# Properties predicted by machine learning for known or invented materials (not simulated directly)

With ML-HSE06 hybrid DFT, we obtain for amorphous Ta50Si33Ti10Y7 oxide (remark: a learned potential made the glass) a predicted bandgap energy with band tails included of 4.7 eV.

With ML-r2SCAN meta-GGA, we obtain for Zr2RhNi8 (P4/mmm) a ρ(300 K) of 23 micro-ohm cm.

Calculations on a TaSn gate electrode on amorphous ZrO2 with ML-r2SCAN meta-GGA (remark: a learned potential made the glass; this method failed a lab check) yield an effective work function of the metal on the dielectric of 4.3 eV.

Calculations on the RhSi/AlGaN2 (10-10) metal-semiconductor junction with ML-r2SCAN with HSE06 band edges (remark: this method failed a lab check) yield an n-type Schottky barrier of 1.7 eV.

With ML-GGA-PBEsol, we obtain for RuIr2Ga4 (P4/mmm) a bulk modulus B of 199 GPa.

With ML-HSE06 hybrid DFT, we obtain for amorphous Mg45As41Ta14 oxide (remark: a learned potential made the glass) a predicted bandgap energy with band tails included of 4.8 eV.

Calculations on largely disordered Zr3Tc on amorphous Al2O3 with ML-r2SCAN meta-GGA (remark: a learned potential made the glass) yield a rigid work of separation of 3.9 J/m2.

With ML-r2SCAN meta-GGA, we obtain for BaLaGe (I4/mmm) a bulk modulus B of 32 GPa.

With ML-r2SCAN on a learned potential's paths, we obtain for V_Ni migration in NiHfO3 (R3c) (ion charge: 2, path: the easiest) a migration energy ΔEm of 2.5 eV.

With ML-r2SCAN meta-GGA, we obtain for a (010)-oriented surface of Cu5Hg4Si (Cmmm) a work function φ of 4.2 eV.

With ML-r2SCAN meta-GGA, we obtain for RaSr7Ti8O24 (Pm-3m) a ΔEf of -3.4 eV per atom.

Calculations on a (110)-oriented surface of C5H5Br2N3 (Pbcn) with ML-r2SCAN+rVV10 yield a VBM depth below vacuum of 6.0 eV.

With ML-r2SCAN+rVV10, we obtain for amorphous (SnO2)0.6(La2O3)0.176(ZrO2)0.224 (remark: a learned potential made the glass) a formation energy relative to the pure elements of -2.7 eV per atom.

With ML-r2SCAN meta-GGA, we obtain for In2TeO6 (P321) an optical dielectric constant calculated with r2SCAN of 4.0.

With ML-r2SCAN+rVV10, we obtain for the Ta (100)/PtO2 (010) interface (remark: this method failed a lab check) a work of separation per unit area of 6.8 J/m2.

Calculations on In4TeO8 (C2/c) with ML-r2SCAN meta-GGA yield an optical permittivity ε_opt of 4.7.